# Values estimated by a neural network for possibly hypothetical materials (not calculations)

Compound; Symmetry; System; Method; Remark; Result
Ga₄AlN₅; C222₁, No. 20; neutral point defect Vac_N, N-rich limit; ML-r2SCAN; -; formation energy 4.0 eV
Sc₂MnIn₂N₃ (112); I4/mmm, No. 139; -; ML-r2SCAN+rVV10; -; work function Φ 3.6 eV
In-B-O glass (cation ratio In:B = 51:49); -; -; ML-r2SCAN+rVV10; a learned potential made the glass; Young modulus 86 GPa
Sc₂O₃; C2/m, No. 12; point defect Cl_O, at the allowed chemical potentials that minimize its formation energy; ML-r2SCAN with HSE06 band edges; further charges may be stable; defect formation energy with E_F halfway between the VBM and CBM 0.2 eV